ML estimates (not simulated directly)

Hg0.375Zn0.625S/Si0.75Ge0.25 on Si0.75Ge0.25(001) by ML-HSE06+SOC (remark: this method failed a lab check) → conduction band offset of Si0.75Ge0.25 with respect to Hg0.375Zn0.625S 0.3 eV
aluminum tantalum oxide AlTaO4 in Pbcn, Re_{Ta} defect, defect formation energy minimized over growth conditions by ML-r2SCAN with HSE06 band edges (remark: further charges may be stable) → formation energy for E_F in the middle of the band gap 0.7 eV